Estimates, from a fitted model

ML-estimated mean atomic volume [Å³]
Zn4Hf9Sb9 is 21.2
Na3H6IrO8 is 10.29
Er2Cu2GeO7 is 11.87
Pt6C5O is 12.91
ordered Ga0.5Al0.5BO3 is 8.27
B3Eu2S is 16.28
MnFeSbO6 is 10.39
MoBr5 is 30.3
ZnFeC6N6O2 (P21/c) is 17.16
CeSiPbO6 is 13.58
BaPH5C2O4 is 11.48
MnLi2Cl4 is 20.4
Sr4YbP3O5 is 18.42
H8SC2N2O3 is 9.12
BaBiBrO2 is 22.8
K3Si2Sb3O13 is 13.69